Estimates, from a fitted model

For each compound: ML-estimated heat conductivity [W/m·K]; ML-estimated hardness [gigapascals]; ML-estimated melting temperature T_m [kelvins]; ML-estimated atomic volume [Å³/atom]
TlAlTe2 | 0.61, 1.1, 1146, 30.8
ScGeTe3 | 1.54, 1.7, 1150, 29.9
CaZn2Bi2 (P-3m1, No. 164) | 2.08, 1.6, 1036, 27.2
RbCaCl3 (rubidium calcium trichloride) | 1.56, 0.44, 1032, 30.3
Tl2S4SiMg | 0.66, 1.3, 1048, 24.3
As1.2Sn3P0.8 | 17.1, 1.9, 731, 24.2
Sc2Cu2Sn | 25.1, 5.7, 1394, 17.92
Rh2CrAl | 23.2, 6.3, 2008, 13.57
SrVF7 | 1.39, 2.5, 738, 13.09
SrH2O2 | 8.1, 2.5, 1016, 11.96
BaMg2InSbP2 | 1.54, 3.1, 1329, 26.6
Rb3Sr2Sn2F11 | 0.74, 1.7, 907, 18.74
Sc4CoO7 | 5.6, 11, 2330, 11.40
Ba2CdSb2 | 0.82, 2.0, 1320, 36.9
Al0.05In0.95Cu0.88Ag0.1Te2 | 2.25, 1.9, 1036, 29.8
La2Te2O7 (Fd-3m, No. 227) | 1.68, 4.3, 1542, 15.76
V3P2 | 8.3, 10, 2070, 13.09
LiY0.14Lu0.86F4 | 3.92, 2.6, 1132, 11.64
GaAuS4 | 3.25, 2.4, 942, 22.5
HfSe1.66Te0.34 | 3.02, 1.7, 1688, 25.8
SrCrTeO6 | 4.11, 6.3, 1646, 13.45
Zr3Co3Sb4 | 6.1, 8, 1736, 18.51
Cu2Sc2Si4O13 | 4.52, 11, 1825, 11.40
La2PdAl | 3.93, 3.0, 1171, 26.4